Estimates for ideal, clean interfaces

Calculations on a platinum ditelluride (0001)/lithium sulfide (110) stack with ML-r²SCAN+rVV10 (remark: this method failed a lab check: work of separation) yield a work of separation of 0.31 J/m².
Calculations on a Pd₄Se(100)/gallium arsenide (110) stack with ML-r²SCAN+rVV10 (remark: this method failed a lab check: work of separation) yield a work of separation of 2.35 J/m².
Calculations on a Ru₄Si₃(001)/beryllium oxide (101̄0) stack with ML-r²SCAN+rVV10 (remark: this method failed a lab check: work of separation) yield a work of separation of 0.99 J/m².
Calculations on Pm-3n V3Ge(100) on P21/c Pt5Se4(001) with ML-r²SCAN+rVV10 yield a work of separation of 2.88 J/m².
With ML-r²SCAN+rVV10, we obtain for a copper indium diselenide (101)/Rb₂HgO₂(001) stack a work of separation of 0.21 J/m².
Calculations on Pnnm PtGe2(110) on I41/amd WB(001) with ML-r²SCAN+rVV10 yield a work of separation of 1.98 J/m².
With ML-r²SCAN+rVV10, we obtain for a Ru₂Si(010)/YIr₂(100) stack a work of separation of 3.88 J/m².
Calculations on a bismuth(0001)/tantalum nitride (101̄0) (P6̄2m) stack with ML-r²SCAN+rVV10 yield a work of separation of 1.57 J/m².
With ML-r²SCAN+rVV10, we obtain for a Ta₅N₆(0001)/divanadium carbide (010) stack a work of separation of 3.31 J/m².
With ML-r²SCAN+rVV10, we obtain for I4/mcm Nb5Si3(110) on I4/mcm Mo5Si3(110) a work of separation of 5.68 J/m².
With ML-r²SCAN+rVV10, we obtain for a trinickel diselenide (011̄2)/magnesium stannide (111) stack (remark: this method failed a lab check: work of separation) a work of separation of 0.72 J/m².
Calculations on a HfIr₃(100)/tetragonal barium titanate (110) stack with ML-r²SCAN+rVV10 (remark: this method failed a lab check: work of separation) yield a work of separation of 2.03 J/m².